These calculated values have been blurred a little, so none is exact

wurtzite gallium(III) nitride, H–Li defect pair (H_i–Li_Ga)
functional: approximate HSE
pairing energy for Li_Ga′ + H_i^• → (Li_Ga-H_i)^× (positive if bound): 1.82 eV

alpha-Al2O3 in R-3c, C on Al's site next to F on O's site
functional: approximate HSE
remark: C_Al–F_O can rearrange into a lower defect
pairing energy for neutral defects (positive if bound): 4.39 eV

orthorhombic hafnia in Pca21, F–C defect pair (F_O–C_O)
functional: approximate HSE
remark: the host may rearrange around C_O–F_O(+5); C_O–F_O(+5) may not be converged; the host may rearrange around C_O(+4)
pairing energy for C_O^•••• + F_O^• → (C_O-F_O)^••••• (positive if bound): -0.42 eV